Surrogate-model predictions

{"compound": "R-3m NaTlO2(10-14) on Fd-3m CoAl2O4(110)", "method": "estimated r2SCAN+rVV10", "work of separation per unit area [J/m²]": 1.12}
{"compound": "CuAl2(110) (I4/mcm) covered by YGe(010) (Cmcm)", "method": "estimated r2SCAN+rVV10", "work of separation per unit area [J/m²]": 2.2}
{"compound": "Pbcn FeAl3Si2(100) on P4/nmm TaMoN(001)", "method": "estimated r2SCAN+rVV10", "work of separation per unit area [J/m²]": 1.52}
{"compound": "YSi2(001) (I41/amd) covered by HfB2(11-20) (P6/mmm)", "method": "estimated r2SCAN+rVV10", "work of separation per unit area [J/m²]": 2.89}